formula	method	remark	threshold-voltage change (ΔV<sub>TH</sub>) [V]
a-SiO<sub>2</sub>/a-HfO<sub>2</sub> (oxide layer: 75% Ra + 25% Y)	ML-DFT-r2SCAN	a learned potential made the glass; this method failed a lab check; the HfO2 is largely crystalline	-0.97
a-SiO<sub>2</sub>/a-HfO<sub>2</sub> (oxide layer: 75% Sc + 25% Po)	ML-DFT-r2SCAN	a learned potential made the glass; this method failed a lab check; the HfO2 is largely crystalline	-0.56
a-SiO<sub>2</sub>/a-HfO<sub>2</sub> (oxide layer: 75% Yb + 25% Al)	ML-DFT-r2SCAN	a learned potential made the glass; this method failed a lab check; the HfO2 is largely crystalline	-0.19
a-SiO<sub>2</sub>/a-HfO<sub>2</sub> (oxide layer: 50% La + 50% Sn)	ML-DFT-r2SCAN	a learned potential made the glass; this method failed a lab check; the HfO2 is largely crystalline	-0.37
amorphous SiO2/HfO2 with an oxide layer of 75% Al and 25% Ba	ML-DFT-r2SCAN	a learned potential made the glass; this method failed a lab check; the HfO2 is largely crystalline	-0.40
amorphous SiO2/HfO2 with an oxide layer of 50% Rb and 50% Tb	ML-DFT-r2SCAN	a learned potential made the glass; this method failed a lab check; the HfO2 is largely crystalline	-1.21
a-SiO<sub>2</sub>/a-HfO<sub>2</sub> (oxide layer: 75% Ce + 25% V)	ML-DFT-r2SCAN	a learned potential made the glass; this method failed a lab check; the HfO2 is largely crystalline	-0.47
a-SiO<sub>2</sub>/a-HfO<sub>2</sub> (oxide layer: 75% Dy + 25% Hg)	ML-DFT-r2SCAN	a learned potential made the glass; this method failed a lab check; the HfO2 is largely crystalline	-0.66
a-SiO<sub>2</sub>/a-HfO<sub>2</sub> (oxide layer: 75% Ti + 25% Rb)	ML-DFT-r2SCAN	a learned potential made the glass; this method failed a lab check; the HfO2 is largely crystalline	-0.69
amorphous SiO2/HfO2 with an oxide layer of 75% Ce and 25% Dy	ML-DFT-r2SCAN	a learned potential made the glass; this method failed a lab check; the HfO2 is largely crystalline	-0.46
amorphous SiO2/HfO2 with an oxide layer of 75% Cs and 25% Bi	ML-DFT-r2SCAN	a learned potential made the glass; this method failed a lab check; the HfO2 is largely crystalline	-1.95
amorphous SiO2/HfO2 with an oxide layer of 75% Rb and 25% U	ML-DFT-r2SCAN	a learned potential made the glass; this method failed a lab check; the HfO2 is largely crystalline	-1.34
a-SiO<sub>2</sub>/a-HfO<sub>2</sub> (oxide layer: 75% Ac + 25% Ag)	ML-DFT-r2SCAN	a learned potential made the glass; this method failed a lab check; the HfO2 is largely crystalline	-0.80
a-SiO<sub>2</sub>/a-HfO<sub>2</sub> (oxide layer: 75% Y + 25% Al)	ML-DFT-r2SCAN	a learned potential made the glass; this method failed a lab check; the HfO2 is largely crystalline	-0.29
SiO<sub>2</sub>/HfO<sub>2</sub> (amorphous, dipole layer: V oxide, cation dose: 10.9×10¹⁴/cm²)	ML-DFT-r2SCAN	a learned potential made the glass; this method failed a lab check; the HfO2 is largely crystalline	-0.23
a-SiO<sub>2</sub>/a-HfO<sub>2</sub> (oxide layer: 50% Ga + 50% P)	ML-DFT-r2SCAN	a learned potential made the glass; this method failed a lab check; the HfO2 is largely crystalline	-0.16